Output of a DFT surrogate for possibly hypothetical materials (not simulated directly).

formula, space group, system, functional, remark, result
W3Os on amorphous HfSiO4, -, -, ML-r²SCAN, a learned potential made the glass, unrelaxed work of separation 1.8 J/m²
LiMgVO4, Cmcm, Li vacancy, ML-HSE06, further charges may be stable, transition level above valence band (0/-1) 0.7 eV
amorphous Al54La46 oxynitride with 30% N, -, -, ML-r2SCAN+rVV10, a learned potential made the glass, formation energy -2.8 eV/atom
SiV5(120) surface, "Cmmm, No. 65", -, ML-r²SCAN, -, work function 4.0 eV
"TiAl3(001) on a Cu(111) substrate, lattice match 4", -, -, ML-r2SCAN+rVV10, this method failed a lab check, work of separation 3.5 J/m²
Lu5S4Se, "C2/m, No. 12", -, ML-r²SCAN, -, bulk modulus 103 GPa
WN(0001)/Cu2MgSiSe4(010) Schottky contact, -, -, ML-r2SCAN+rVV10 with HSE06 band edges, this method failed a lab check, electron barrier 1.0 eV
YZn on CdZnTe2(001), -, -, ML-r2SCAN with HSE06 band edges, this method failed a lab check, electron barrier 0.4 eV
non-crystalline Ge-Si-Zn-O (cation ratio Ge:Si:Zn = 47:40:13), -, -, ML-r2SCAN+rVV10, a learned potential made the glass, formation energy -2.2 eV/atom
Y7H2O7F5, C2/m, -, ML-r²SCAN, -, bulk modulus 119 GPa
Cr3O24Ta8, "P2/m, No. 10", -, ML-r2SCAN+U+rVV10, -, formation energy -3.0 eV per atom
FeSn2(110)/Ba2In2O5(100) Schottky contact, -, -, ML-r2SCAN+rVV10 with HSE06 band edges, this method failed a lab check, electron barrier 0.6 eV
Mg(0001)/single-layer MoS2 contact, -, -, ML-r2SCAN+rVV10, -, unrelaxed work of separation 0.6 J/m²
CaLa3Ga4, P4/mmm, (112) surface, ML-r²SCAN, -, surface energy 0.9 J/m²
ZrW2(100) on a Ti5Si3(10-10) substrate, -, -, ML-r2SCAN+rVV10, this method failed a lab check, work of separation 5.1 J/m²
CaCdCu4O6, P3, -, ML-r2SCAN+U+rVV10, -, shear modulus 44 GPa
Au3BiNb2O16P2, "P1, No. 1", -, ML-HSE06, -, predicted band gap 2.5 eV
O7Os2Sr2, "Fd-3m, No. 227", -, ML-r²SCAN, -, formation energy -1.9 eV per atom
BeB9O13(OH)3, P1, "B migration by the vacancy mechanism, charge: 3, path: the easiest", ML-r2SCAN on a learned potential's paths, -, migration barrier 2.1 eV
Au2MnTl5, "P4/nmm, No. 129", -, ML-r²SCAN, -, formation energy 0.0 eV per atom
Mg3Ni4Sn2, "P-3m1, No. 164", -, ML-r²SCAN, -, formation energy -0.2 eV per atom
Ag, Fm-3m, dilute Ge solute, ML-r²SCAN, -, heat of solution from its element 0.5 eV
Na2Ta2Sn12O12·2H2O, P21/c, -, ML-r²SCAN, -, bulk modulus 24 GPa
CCd2V2, "P-3m1, No. 164", -, ML-r²SCAN, -, plasma frequency 4.1 eV